Properties predicted by machine learning for real and hypothetical materials (not calculations)

| formula | symmetry | system | method | result |
|---|---|---|---|---|
| monoclinic SrCa2SbP | P2/c | temp. 300 K | ML-r2SCAN+rVV10 | lattice thermal conductivity κl in the absence of isotopic disorder 1.8 W/mK |
| LaVO4 | I41/a | at 300 K | ML-r²SCAN | lattice thermal conductivity κl in the absence of isotopic disorder 5 W/mK |
| tetragonal BeGaAlO4 | I-4 | - | ML-r²SCAN | average lattice thermal conductivity κL at 300 K without isotope scattering (Boltzmann transport equation, r2SCAN) 36 W/mK |
| Sc3AlN4 | Pmn21 | at 300 K | ML-r²SCAN | lattice thermal conductivity κl in the absence of isotopic disorder 33 W/mK |
| CsCl-type barium selenide | - | temp. 300 K | ML-r2SCAN+rVV10 | lattice thermal conductivity κl in the absence of isotopic disorder 2.3 W/mK |
| cubic Zn2CdGe2Rh2Se10 | Fd-3m | - | ML-r²SCAN | average lattice thermal conductivity κL at 300 K without isotope scattering (Boltzmann transport equation, r2SCAN) 5 W/mK |
| Ba2ZrSe4 | I4/mmm | - | ML-r2SCAN+rVV10 | average lattice thermal conductivity κL at 300 K without isotope scattering (Boltzmann transport equation, r2SCAN) 1.4 W/mK |
| NaTa2VO8 | C2/m | - | ML-r²SCAN | average lattice thermal conductivity κL at 300 K without isotope scattering (Boltzmann transport equation, r2SCAN) 2.8 W/mK |
| GdOF | P4212 | - | ML-r²SCAN | average lattice thermal conductivity κL at 300 K without isotope scattering (Boltzmann transport equation, r2SCAN) 6 W/mK |
| orthorhombic Ba6Al2Ge3S9O6 | Ama2 | temp. 300 K | ML-r2SCAN+rVV10 | lattice thermal conductivity κl in the absence of isotopic disorder 1.2 W/mK |
| monoclinic C4H10O3S | P2_1/c | temperature: 300 | ML-r²SCAN | average lattice thermal conductivity κL at 300 K without isotope scattering (Boltzmann transport equation, r2SCAN) 1.3 W/mK |
| LaCu3Mo6As2S6 | R-3 | at 300 K | ML-r²SCAN | lattice thermal conductivity κl in the absence of isotopic disorder 1.8 W/mK |